Machine-learning estimates, not calculations

Pm-3m TiRu(111) on Pm-3m SrTiO3(110) / ML-estimated r2SCAN+rVV10 (remark: this method failed a lab check: work of separation) / work of interfacial separation: 2.26 J/m^2
Fd-3m C(110) on P-62m NaO(10-10) / ML-estimated r2SCAN+rVV10 / work of interfacial separation: 1.41 J/m^2
Ni₃P(101) (I4̄) grown on Ag(111) (Fm3̄m) / ML-estimated r2SCAN+rVV10 / work of interfacial separation: 2.22 J/m^2
Ni₃C(011̄2) (R3̄c) grown on ZnF₂(100) (P4₂/mnm) / ML-estimated r2SCAN+rVV10 (remark: this method failed a lab check: work of separation) / work of interfacial separation: 1.1 J/m^2
Fe(111) (Im3̄m) grown on Ta₂GaC(0001) (P6₃/mmc) / ML-estimated r2SCAN+rVV10 / work of interfacial separation: 4.58 J/m^2
Ga(010)/B-terminated AlB₂(0001) (aluminium diboride type) stack / ML-estimated r2SCAN+rVV10 (remark: this method has passed no lab check, and failed one on pairs that react) / work of separation (WoS): 2.05 J/m^2
Hf(101̄0) (P6₃/mmc) grown on NiSi(111) (Pnma) / ML-estimated r2SCAN+rVV10 / work of interfacial separation: 4.27 J/m^2
Im-3m Fe(100) on I4/mmm Sm2O2Te(103) / ML-estimated r2SCAN+rVV10 (remark: this method failed a lab check: work of separation) / work of interfacial separation: 1.73 J/m^2
Ba₂PbO₄(112) (I4/mmm) grown on LiO(0001) (P6₃/mmc) / ML-estimated r2SCAN+rVV10 / work of interfacial separation: 0.85 J/m^2
FeAl₆(100) (Cmcm) grown on TaB₂(101̄1) (P6/mmm) / ML-estimated r2SCAN+rVV10 / work of interfacial separation: 2.48 J/m^2
Pd₄Se(110) (P4̄2₁c) grown on Nb₂Se(100) (C2/m) / ML-estimated r2SCAN+rVV10 / work of interfacial separation: 2.74 J/m^2
Sc₂C(0001) (P3̄m1) grown on Zr₅Ge₃(101̄0) (P6₃/mcm) / ML-estimated r2SCAN+rVV10 / work of interfacial separation: 3.01 J/m^2
TaGe₂(101̄1) (P6₂22) grown on LaH₂(111) (Fm3̄m) / ML-estimated r2SCAN+rVV10 / work of interfacial separation: 2.21 J/m^2
MoSi₂(001) (I4/mmm) grown on TiSi(001) (Pnma) / ML-estimated r2SCAN+rVV10 / work of interfacial separation: 2.94 J/m^2
CuTe(001) (Pmmn) grown on LuNbO₄(110) (C2/c) / ML-estimated r2SCAN+rVV10 (remark: this method failed a lab check: work of separation) / work of interfacial separation: 0.38 J/m^2
I4/mmm Na2HgO2(110) on P-1 Te3SeO8(001) / ML-estimated r2SCAN+rVV10 / work of interfacial separation: 0.38 J/m^2
Pm-3m SrHg(100) on P42/mnm CoGa3(100) / ML-estimated r2SCAN+rVV10 / work of interfacial separation: 2.05 J/m^2
Nb₃Au(110) (Pm3̄n) grown on TiSi(110) (Pnma) / ML-estimated r2SCAN+rVV10 / work of interfacial separation: 4.8 J/m^2
Fm-3m ZrB12(111) on Im-3m W(100) / ML-estimated r2SCAN+rVV10 / work of interfacial separation: 6.19 J/m^2
VTc(110) (Pm3̄m) grown on BaTe₃(100) (P4̄2₁m) / ML-estimated r2SCAN+rVV10 (remark: this method failed a lab check: work of separation) / work of interfacial separation: 2.59 J/m^2
NbIr₃(110) (Pm3̄m) grown on CuAl(112̄) (C2/m) / ML-estimated r2SCAN+rVV10 / work of interfacial separation: 4.9 J/m^2
FePt(001) (P4/mmm) grown on SrPd₂(110) (Fd3̄m) / ML-estimated r2SCAN+rVV10 / work of interfacial separation: 3.19 J/m^2
K(110)/PbF₂(110) (fluorite type) stack / ML-estimated r2SCAN+rVV10 (remark: this method failed a lab check: a work of adhesion's change between two substrates) / work of separation (WoS): 0.49 J/m^2
Zr₂Ni(110) (I4/mcm) grown on Ho(0001) (P6₃/mmc) / ML-estimated r2SCAN+rVV10 / work of interfacial separation: 3.13 J/m^2